Q: What does ML-r²SCAN with hybrid band edges give for amorphous La0.6Zr0.4O1.46N0.16 on 4H-SiC (remark: a learned potential made the glass; this method failed a lab check)?
A: The conduction band discontinuity (La0.6Zr0.4O1.46N0.16 minus 4H-SiC) is 0.24 eV.

Q: What does ML-DFT-r2SCAN give for the Fe–P exchange defect in Zr3Fe4P2 (space group P-62m, #189) (charge: 0)?
A: The ΔE for site exchange of a nearby atom pair is 1.89 eV.

Task: estimate the ML-DFT-HSE06 result for SmWN3 (space group R3c, #161).
Answer: formation enthalpy -1.00 eV per atom

Q: What does ML-r²SCAN+rVV10 with HSE06 band edges give for VFeSb(100) with a NiGe(101) overlayer (remark: this method failed a lab check)?
A: The electron injection barrier is 0.60 eV.

Q: What does ML-r²SCAN+rVV10 give for the K(110)–Ta2O5(111) (B-type pentoxide structure) interface (remark: this method failed a lab check)?
A: The interfacial cleavage energy is 0.87 J/m2.

Q: What does ML-DFT-r2SCAN give for Zr3GeN (space group Cmcm, #63)?
A: The estimated energy gap is 0.00 eV.

Q: What does ML-r²SCAN+rVV10 give for the (001) surface of LiCdCl3 (space group Pnma, #62) (from the bulk band edges)?
A: The valence band maximum below the vacuum level is 7.95 eV.

Task: estimate the ML-DFT-r2SCAN result for BaAu10Sn (space group Pmmm).
Answer: estimated energy gap 0.00 eV